Estimated by a model fitted to DFT

| formula | system | theory | complex binding energy for total charge +7 [eV] |
|---|---|---|---|
| m-HfO2 | complex of a S_O substitution and Y in place of one Hf atom | surrogate HSE06 | 1.9 |